According to ML-PBE0, Cs2KO8Rb3Ta2 in #146 has a high-frequency relative permittivity of 2.45.

At the ML-r2SCAN+U and HSE06 level, CrF6Fr3 in #225 shows a total (electronic + ionic) dielectric constant of 7.4.

According to ML-DFT-r2SCAN, a V_Ag⁰ center in pirquitasite (Ag2S4SnZn) in #82 (in the silver-rich limit) has a formation enthalpy of 1.01 eV.

According to an ML model of the study of adsorption in HSE06+D4 (starting from r2SCAN's structures), the La5Mg24(110) surface in #217 has a HSE06-D4 adsorption energy of HCOO of -3.74 eV.

According to ML-r2SCAN+rVV10, the PbSe2Sr(210) surface in #123 has an E_surf of 0.54 J/m².

At the ML-DFT-r2SCAN level, Ca3InFeCo2Au5 in P-1 shows an ωp of 2.79 eV.

At the ML-HSE06 with spin–orbit coupling level, the Ga0.75In0.25As/Ge0.53125Si0.46875 heterojunction, pseudomorphic on Ge(110) (remark: this method failed a lab check) shows a conduction band offset ΔEc (positive if lower in In0.25Ga0.75As) of 0.06 eV.

At the ML-DFT-r2SCAN level, Zr3Zn on amorphous HfSiO4 (remark: a learned potential made the glass) shows an unrelaxed Wad of 2.29 J/m².